Values estimated by a neural network for real and hypothetical materials:

We ran ML-r2SCAN+rVV10 on SrAg2SnS4 (I222) and found that its predicted energy band gap is 0.54 eV.
We ran ML-r2SCAN+rVV10 on Fr2 Mn1 S2 (Ibam, #72) and found that its predicted energy band gap is 2.18 eV.
When K5V7Te2O24 (Cmc21) is calculated with ML-TASK, the predicted energy band gap is 2.97 eV.
When As2 Ca2 Cd1 (Ibam, #72) is calculated with ML-DFT (r2SCAN), the predicted energy band gap is 1.20 eV.